formula & method & work per unit area to rigidly separate the interface [J/m²] \\
\hline
Ni (100)/monolayer GeS & ML-r²SCAN+rVV10 & 3.51 \\
Sb (01$\bar{1}$2)/monolayer MoTe$_2$ & ML-r²SCAN+rVV10 & 0.37 \\
Co (0001)/monolayer antimonene & ML-r²SCAN+rVV10 & 1.45 \\
Pd (111)/monolayer WSi$_2$N$_4$ & ML-r²SCAN+rVV10 & 0.62 \\
TaS$_2$/monolayer PtS$_2$ & ML-r²SCAN+rVV10 & 0.29 \\
Sn (101)/monolayer ZrNCl & ML-r²SCAN+rVV10 & 0.26 \\
Bi (01$\bar{1}$2)/monolayer Sb$_2$Te$_3$ & ML-r²SCAN+rVV10 & 0.36 \\
NiAl (110)/monolayer arsenene & ML-r²SCAN+rVV10 & 1.11 \\
Re (0001)/monolayer PbI$_2$ & ML-r²SCAN+rVV10 & 0.68 \\
monolayer SnO on CuZn(110) & ML-r²SCAN+rVV10 & 0.91 \\
Ta (100)/monolayer SnSe$_2$ & ML-r²SCAN+rVV10 & 7.11 \\
Bi (01$\bar{1}$2)/monolayer Bi$_2$Te$_3$ & ML-r²SCAN+rVV10 & 0.35 \\
Cr (110)/monolayer PdSe$_2$ & ML-r²SCAN+rVV10 & 4.90 \\
Ta (110)/monolayer HfS$_2$ & ML-r²SCAN+rVV10 & 2.54 \\
Os (10$\bar{1}$0)/monolayer GaTe & ML-r²SCAN+rVV10 & 1.57 \\
monolayer Bi2Te3 on IrTe2 & ML-r²SCAN+rVV10 & 0.31 \\
Ti$_3$C$_2$Cl$_2$/monolayer SnSe & ML-r²SCAN+rVV10 & 0.28 \\
Tl (10$\bar{1}$0)/monolayer GaS & ML-r²SCAN+rVV10 & 0.29 \\
monolayer h-BN on Ru(0001) & ML-r²SCAN+rVV10 & 0.46 \\
ZrSiS/monolayer GeSe & ML-r²SCAN+rVV10 & 0.36 \\
IrO$_2$ (110)/monolayer arsenene & ML-r²SCAN+rVV10 & 2.10 \\
Ir (100)/monolayer HfSe$_2$ & ML-r²SCAN+rVV10 & 1.54 \\
Ni (111)/monolayer WSSe (Se side down) & ML-r²SCAN+rVV10 & 1.03 \\
monolayer MoS2 on Ru(0001) & ML-r²SCAN+rVV10 & 1.71 \\